Machine-learning estimates (not first-principles results).

N7 Zr5 (space group C2/m); ML-r²SCAN; resistivity times mean free path along worst axis: 98 ×10⁻¹⁶ Ω m²
Cu4AuF (space group P4/mmm); ML-r²SCAN; resistivity times mean free path along worst axis: 24 ×10⁻¹⁶ Ω m²
As1 Co2 S3 (space group Pm); ML-r²SCAN; resistivity times mean free path along worst axis: 55 ×10⁻¹⁶ Ω m²
Ir2 Rh1 (space group I4/mmm); ML-r²SCAN; resistivity times mean free path along worst axis: 6 ×10⁻¹⁶ Ω m²
Y3Ru2Ir9 (space group Immm); ML-r²SCAN; resistivity times mean free path along worst axis: 25 ×10⁻¹⁶ Ω m²
HfMnZn2 (space group P3m1); ML-r²SCAN; resistivity times mean free path along worst axis: 34 ×10⁻¹⁶ Ω m²
CoCa2Sn (space group Cmcm); ML-r²SCAN; resistivity times mean free path along worst axis: 149 ×10⁻¹⁶ Ω m²
Cd2 Mg1 Rh3 Ru3 Ti3 (space group P3m1); ML-r²SCAN; resistivity times mean free path along worst axis: 23 ×10⁻¹⁶ Ω m²
Y4ZnGa6Cu4Au (space group P3m1); ML-r²SCAN; resistivity times mean free path along worst axis: 29 ×10⁻¹⁶ Ω m²
Al1 Pt8 Rh1 Si1 (space group P3121); ML-r²SCAN; resistivity times mean free path along worst axis: 16 ×10⁻¹⁶ Ω m²
Al6 In1 Ir2 Os6 Pd1 (space group P4/mmm); ML-r²SCAN; resistivity times mean free path along worst axis: 23 ×10⁻¹⁶ Ω m²
Bi4 In1 Pd1 (space group C2/m); ML-r2SCAN+rVV10; resistivity times mean free path along worst axis: 23 ×10⁻¹⁶ Ω m²
Ag1 Ca1 Zn1 (space group Pnma); ML-r²SCAN; resistivity times mean free path along worst axis: 18 ×10⁻¹⁶ Ω m²
Ge1 Pt1 Zr4 (space group P4/mcc); ML-r²SCAN; resistivity times mean free path along worst axis: 24 ×10⁻¹⁶ Ω m²
Sr2In4Ga9CuNi4 (space group I4); ML-r²SCAN; resistivity times mean free path along worst axis: 27 ×10⁻¹⁶ Ω m²
Au1 Mo1 V6 (space group Cmmm); ML-r²SCAN; resistivity times mean free path along worst axis: 15 ×10⁻¹⁶ Ω m²
Cu1 S6 Ti2 V1 (space group P-3m1); ML-r²SCAN; resistivity times mean free path along worst axis: 152 ×10⁻¹⁶ Ω m²
C1 Ir2 Zr3 (space group P4mm); ML-r²SCAN; resistivity times mean free path along worst axis: 25 ×10⁻¹⁶ Ω m²
Ho5 Sr7 (space group P42/mnm); ML-r²SCAN; resistivity times mean free path along worst axis: 82 ×10⁻¹⁶ Ω m²
Ca2Ag15In2 (space group R-3m); ML-r²SCAN; resistivity times mean free path along worst axis: 17 ×10⁻¹⁶ Ω m²
Au2 Np1 Si2 (space group I4/mmm); ML-r²SCAN; resistivity times mean free path along worst axis: 25 ×10⁻¹⁶ Ω m²
Zn2PdIrS5 (space group Pm); ML-r2SCAN+rVV10; resistivity times mean free path along worst axis: 195 ×10⁻¹⁶ Ω m²
Ca1 Ni9 Sr2 (space group R-3m); ML-r²SCAN; resistivity times mean free path along worst axis: 25 ×10⁻¹⁶ Ω m²
Fe3As(PO4)6 (space group R3); ML-r2SCAN+U; resistivity times mean free path along worst axis: 243 ×10⁻¹⁶ Ω m²
Ni2 P3 Zr2 (space group C2/m); ML-r²SCAN; resistivity times mean free path along worst axis: 32 ×10⁻¹⁶ Ω m²
Ni1 Pd6 Rh2 (space group P2/m); ML-r²SCAN; resistivity times mean free path along worst axis: 11 ×10⁻¹⁶ Ω m²
Ru2 Ta3 V10 W1 (space group Imma); ML-r²SCAN; resistivity times mean free path along worst axis: 15 ×10⁻¹⁶ Ω m²
Sc3Pd2PtGa3 (space group P-62m); ML-r²SCAN; resistivity times mean free path along worst axis: 21 ×10⁻¹⁶ Ω m²
TiSnBi (space group Fddd); ML-r²SCAN; resistivity times mean free path along worst axis: 29 ×10⁻¹⁶ Ω m²
P1 Pd1 Te1 (space group Pmn21); ML-r²SCAN; resistivity times mean free path along worst axis: 19 ×10⁻¹⁶ Ω m²
Al1 Cu1 In8 Mg1 Zn1 (space group P2/m); ML-r²SCAN; resistivity times mean free path along worst axis: 14 ×10⁻¹⁶ Ω m²
Hf3Mn4Ge (space group Pmmm); ML-r²SCAN; resistivity times mean free path along worst axis: 37 ×10⁻¹⁶ Ω m²